Machine-learning estimates, not calculations

| formula | symmetry | system | functional | remark | result |
|---|---|---|---|---|---|
| hafnium orthosilicate | I41/amd | oxygen-site fluorine next to silicon-site germanium | estimated HSE06 | shallow levels aren't counted | (-1/-3) transition level above the valence band 6.61 eV |
| wurtzite beryllia | - | beryllium-site lanthanum next to beryllium-site sodium | ML-HSE06 | shallow levels aren't counted | (+1/0) donor level above the valence band 1.11 eV |
| NiSi2 | Fm-3m | H migration by the vacancy mechanism, fluorite-type, on Si's site, paired with a vacancy of Si | estimated r²SCAN | - | migration barrier 1.38 eV |
| silicon | - | substitutional phosphorus impurity next to vanadium at an interstitial site | surrogate HSE06 | - | pairing energy (neutral pair from neutral constituents, positive = bound) 0.51 eV |
| corundum (aluminium oxide) | - | aluminum-site lithium next to aluminum-site tin | ML-HSE06 | shallow levels aren't counted | (+1/0) donor level above the valence band 0.83 eV |
| monoclinic hafnium dioxide | P21/c | hafnium-site beryllium next to oxygen-site silicon | ML-HSE06 | shallow levels aren't counted | (+2/0) transition level above the valence band 3.36 eV |
| magnesia | - | oxygen-site fluorine next to magnesium-site germanium | surrogate HSE06 | - | pairing energy (F_O^{•} + Ge_Mg′′ -> (F_O–Ge_Mg)′, positive = bound) 1.68 eV |
| SrTiO3 | I4/mcm | F migration by the vacancy mechanism, tetragonal, on O's site, paired with a vacancy of O, charge +3 | estimated HSE06 | - | migration barrier 0.58 eV |
| wurtzite ZnO | P63mc | N on O's site next to Sb on Zn's site | surrogate HSE06 | shallow levels aren't counted | (+1/0) donor level above the valence band 2.35 eV |
| monoclinic zirconium oxide | - | oxygen-site carbon next to zirconium-site indium | estimated HSE06 | shallow levels aren't counted | (+1/0) donor level above the valence band 3.21 eV |
| aluminum | - | Vac_Al-mediated Te_Al diffusion | estimated r²SCAN | - | migration barrier 1.03 eV |
| rhombohedral lanthanum aluminum oxide | - | migration of the bromine interstitial, -1 charge state | ML-HSE06 | - | migration barrier 1.07 eV |
| diamond-cubic Ge | Fd-3m | interstitial N next to interstitial O | ML-predicted HSE06 | - | pairing energy (E_F at the CBM, positive = bound) 0.93 eV |
| gallium antimonide | - | migration of the yttrium interstitial, +3 charge state | ML-estimated r²SCAN | - | migration barrier 1.39 eV |
| 2H-molybdenum(IV) sulfide | P63/mmc | molybdenum-site beryllium next to beryllium at an interstitial site | ML-estimated HSE06 | - | pairing energy (Be_Mo′′ + Be_i^{••} -> (Be_Mo–Be_i)^{×}, positive = bound) 2.61 eV |
| disilicon dinitride oxide | Cmc21 | silicon-site phosphorus next to iron at an interstitial site | surrogate HSE06 | - | pairing energy (P_Si^{•} + Fe_i^{•} -> (P_Si–Fe_i)^{••}, positive = bound) -0.84 eV |